Approximate values from a learned model for real and hypothetical materials (not calculations)

Crystal, Symmetry, Method, Imaginary permittivity ε″ at 633 nm
CoPd3, "I4/mmm, No. 139", ML-r2SCAN, 23.9
Ba2Sr4Mn3O2, I4/mmm, ML-r2SCAN+rVV10, 8.5
Ag3As5Ge2H2Zn3, "Pnma, No. 62", ML-r2SCAN, 9.8
Ge2P4Sr2Tb3Zn4, "Cmcm, No. 63", ML-r2SCAN, 11.9
Ba4BiPbPd2Si3, "Pmm2, No. 25", ML-r2SCAN, 11.9
Ir2MgY3, "P-4, No. 81", ML-r2SCAN, 16.0
Ag2Mg5Sb2, "C2/m, No. 12", ML-r2SCAN, 22.2
GeLa3Pt3Ti, "P1, No. 1", ML-r2SCAN, 17.6
Pd8SnSr2, "I-4m2, No. 119", ML-r2SCAN, 19.1
Al2CrTi3, "Cmmm, No. 65", ML-r2SCAN, 30.7
CLa3Rh, "P21/m, No. 11", ML-r2SCAN, 18.5
InOTi3, "Cmcm, No. 63", ML-r2SCAN, 20.9